ML estimates for real and hypothetical materials

melt-quenched amorphous In10Sb90 / ML-r²SCAN with HSE06's shift (remark: a learned potential made the glass; this method failed a lab check) / predicted Tauc-plot optical bandgap: 0.32 eV
Ca3MnSn10PbO20 in C2 / ML-r²SCAN / rigidity modulus: 31.2 GPa